Machine-learning estimates, not calculations

a film of Gd2BiO2 (103) on Mg3Sb2 (0001) was studied in ML-r2SCAN+rVV10 (remark: this method failed a lab check: work of separation), where its work of separation (WoS) equals 1.09 J/m^2.

Within ML-r2SCAN+rVV10, a film of ThIr5 (0001) on RbN3 (001) (remark: this method failed a lab check: work of separation) is found to have a work of separation (WoS) of 0.97 J/m^2.

Within ML-r2SCAN+rVV10, a film of hexagonal MoTe2 (0001) on ZrGeO4 (112) is found to have a work of separation (WoS) of 0.48 J/m^2.

Within ML-r2SCAN+rVV10, a film of Co2FeAl (100) on InP (100) (remark: this method failed a lab check: work of separation) is found to have a work of separation (WoS) of 3.27 J/m^2.

Within ML-r2SCAN+rVV10, a film of WP2 (010) on ZnF2 (100) (remark: this method failed a lab check: work of separation) is found to have a work of separation (WoS) of 0.3 J/m^2.

Within ML-r2SCAN+rVV10, Pm-3m ScRh3(100) on Pnma GeS(001) (remark: this method failed a lab check: work of separation) is found to have a work of separation (WoS) of 2.48 J/m^2.

ZnTiO3 (10−14) (ilmenite type) covered by NiAl (110) was studied in ML-r2SCAN+rVV10 (remark: this method failed a lab check: a work of adhesion's change between two substrates), where its interfacial cleavage energy equals 1.71 J/m^2.

a film of V (111) on Fe (100) was studied in ML-r2SCAN+rVV10, where its work of separation (WoS) equals 5.39 J/m^2.